# Neural-network predictions for known or invented materials (not calculations)

| Formula | Method | Interfacial energy per unit area (γ_int) [J m-2] |
|---|---|---|
| ZrOs2 on InP(001) | ML-DFT-r2SCAN | 0.15 |
| interface between Gd3Si5 and InAlAs2(110) | ML-DFT-r2SCAN | -0.03 |
| interface between Sn4As3 and Si(111) | ML-DFT-r2SCAN | 0.48 |
| interface between YGa6 and SiGe(100) | ML-DFT-r2SCAN | 0.34 |
| interface between Zr5Ge3 and AlGaN2(0001) | ML-DFT-r2SCAN | 0.80 |
| interface between HfSn and SiGe(100) | ML-DFT-r2SCAN | 0.48 |
| interface between Mg2La and AlN(000-1) | ML-DFT-r2SCAN | 1.30 |
| interface between GdB6 and Si(111), with interfacial Hf | ML-DFT-r2SCAN | 0.74 |